Estimated by a model fitted to DFT

In(101) on PdCoO2(01−11) (delafossite structure)
functional: ML-predicted r2SCAN+rVV10
remark: this method has passed no lab check, and failed one on pairs that react
interface separation energy: 2.02 J/m^2

Co2Si(001) on top of trigonal SiO2(10-10)
functional: ML-predicted r2SCAN+rVV10
remark: this method failed a lab check: work of separation
work of separation per unit area: 2.25 J/m^2

body-centered cubic W(110) on top of AuZn(110)
functional: ML-predicted r2SCAN+rVV10
work of separation per unit area: 3.88 J/m^2

Pm-3n V3Sn(100) on Pnma SrRuO3(010)
functional: ML-predicted r2SCAN+rVV10
work of separation per unit area: 4.45 J/m^2